orthorhombic Cr3 Cu5 (Cmmm) was studied in ML-DFT-r2SCAN, where its figure of merit ρ_0λ equals 18.0 ×10⁻¹⁶ Ω m².

hexagonal Mg1 Nb1 Ni2 (P63/mmc) was studied in ML-DFT-r2SCAN, where its figure of merit ρ_0λ equals 13.5 ×10⁻¹⁶ Ω m².

monoclinic Ba1 C2 Fe1 (C2/c) was studied in ML-DFT-r2SCAN, where its figure of merit ρ_0λ equals 157 ×10⁻¹⁶ Ω m².

Nb4ScTe2S (P-6m2) was studied in ML-DFT-r2SCAN, where its figure of merit ρ_0λ equals 21.6 ×10⁻¹⁶ Ω m².